Provenance: each value below was estimated by a machine-learned model emulating the named method, and none was calculated or measured. Some random noise has been added.

As for the Ag-B pair (Ag_i–B_Ge) in zinc-blende SiGe (compositionally ordered alloy), the binding energy (positive if they attract) (between neutral defects) with ML-predicted DFT-HSE06 comes out at about 0.71 eV.
We consider a defect pair of Cu on the Ge site and Ru on the Si site (Cu$_{Ge}$–Ru$_{Si}$) in zincblende SiGe (compositionally ordered alloy), for which the ML-predicted DFT-HSE06 complex binding energy for neutral defects (> 0 is attractive) is about 0.62 eV.
Going by ML-predicted DFT-r2SCAN, the interface segregation energy for VSi2 (CrSi2 type) on Ge(001) with the magnesium-on-Ge substitution at the interface (remark: an idealized interface) should be about -1.15 eV.
With exchange and correlation described by ML-predicted DFT-HSE06, the binding energy of the added interstitial for the vacancy-dopant cluster Al4V in diamond cubic elemental silicon after capturing the zirconium interstitial (remark: all defects neutral) is 1.5 eV.
The predicted binding energy for neutral pair from neutral constituents (positive means attraction) for gold on the silicon site paired with vanadium on the silicon site in zirconium silicate (No. 141), using ML-predicted DFT-HSE06, is about 4.18 eV.
The table lists the ML-predicted DFT-r2SCAN interface segregation energy (lowest-energy interface site minus semiconductor bulk site) for a single fluorine interstitial sitting between the Y2In film and the Si(111) surface (remark: an idealized interface) as about -4.2 eV.
[ML-predicted DFT-HSE06] The pair binding energy (neutral defects, positive = bound) for Al on Si's site next to Sc on Si's site in diamond cubic Si (Fd-3m) is about 0.96 eV.
